Estimated by a model fitted to DFT

ML-predicted DFT-HSE06 predicts that the B-Nb pair (BHf–NbHf) in monoclinic hafnium oxide (P21/c, No. 14) (remark: shallow levels aren't counted) has a (−/2−) thermodynamic transition level above the valence band edge of 4.65 eV.

surrogate DFT-r2SCAN gives vacancy-assisted diffusion of substitutional B on Ta sites in bcc tantalum a migration barrier of 1.25 eV.

estimated DFT-HSE06 predicts that the P-Mn pair (P_Si–Mn_i) in 4H-silicon carbide has a binding energy of the complex for P_Si^+ + Mn_i^0 ⇌ (P_Si-Mn_i)^+ (positive = bound) of 0.3 eV.

ML-predicted DFT-HSE06 gives the S-Sc pair (SO–ScMg) in periclase (magnesium oxide) a binding energy of the complex for S_O^0 + Sc_Mg^0 ⇌ (S_O-Sc_Mg)^0 (positive = bound) of 0.2 eV.

estimated DFT-HSE06 gives the F-Ni pair (F_i–Ni_i) in alpha-beryllium oxide a binding energy of the complex for F_i^3- + Ni_i^2- ⇌ (F_i-Ni_i)^5- (positive = bound) of -0.33 eV.

ML-predicted DFT-r2SCAN predicts that vacancy-assisted diffusion of substitutional Te on O sites in zircon-type ZrSiO4 (charge state 0) has a migration barrier of 4.32 eV.

ML-estimated DFT-r2SCAN gives diffusion of interstitial C in β-gallium oxide (charge state +2) a migration barrier of 1.25 eV.

estimated DFT-HSE06 predicts that a substitutional Ca dopant adjacent to a substitutional vanadium dopant in diamond cubic silicon (Fd-3m, No. 227) has a binding energy of the complex for Ca_Si^0 + vanadium_Si^+ ⇌ (Ca_Si-vanadium_Si)^+ (positive = bound) of 1.22 eV.

surrogate DFT-HSE06 gives the P-W pair (PHf–WHf) in HZO (Pc, No. 7) (ordered mixed crystal) a binding energy of the complex for P_Hf^3- + W_Hf^3- ⇌ (P_Hf-W_Hf)^6- (positive = bound) of -0.5 eV.

estimated DFT-r2SCAN gives diffusion of interstitial Ga in tetragonal strontium titanate (charge state +1) a migration barrier of 0.76 eV.

ML-estimated DFT-HSE06 gives the Sc-Te pair (ScGa–TeN) in wurtzite gallium nitride (P63mc, No. 186) (remark: shallow levels aren't counted) a (2+/+) thermodynamic transition level above the valence band edge of 0.31 eV.

surrogate DFT-HSE06 gives the Y-N pair (Y_Ga–N_i) in cubic gallium arsenide a binding energy of the complex for Y_Ga^0 + N_i^0 ⇌ (Y_Ga-N_i)^0 (positive = bound) of 0.35 eV.

surrogate DFT-HSE06 gives the Sc-Be pair (Sc_B–Be_i) in c-boron nitride a binding energy of the complex for Sc_B^0 + Be_i^2+ ⇌ (Sc_B-Be_i)^2+ (positive = bound) of 0.91 eV.

ML-predicted DFT-HSE06 gives the B-Te pair (BIn–TeAs) in CuAu-type InGaAs2 (ordered mixed crystal) a binding energy of the complex for neutral pair from neutral constituents (positive = bound) of 0.1 eV.

ML-estimated DFT-HSE06 predicts that the Si-Co pair (Si_C–Co_i) in cubic diamond (carbon) (remark: shallow levels aren't counted) has a (+/0) thermodynamic transition level below the conduction band edge of 1.47 eV.

estimated DFT-HSE06 predicts that the Sr-vacancy pair (SrW–VW) in 2H-tungsten diselenide (remark: shallow levels aren't counted) has a (2−/3−) thermodynamic transition level above the valence band edge of 1.39 eV.